Machine-learning estimates, not calculations

Q: What does ML-hybrid DFT (HSE06) give for the Ta_Al–Li_Al complex in α-aluminum(III) oxide?
A: The E_bind (energy cost of separating the pair) for Li_Al²⁻ + Ta_Al¹⁻ ⇌ (Li_Al-Ta_Al)³⁻ is -0.48 eV.